Estimated by a model fitted to DFT

Cmcm Pd3Te2(010) on P63/mmc BN(0001) was studied in ML-estimated r²SCAN+rVV10 (remark: this method failed a lab check: work of separation), where its work of separation equals 0.4 J/m².